Output of a DFT surrogate for possibly hypothetical materials:

[ML-r2SCANh] LiMgAlP2 (P21/c): static dielectric constant = 11.9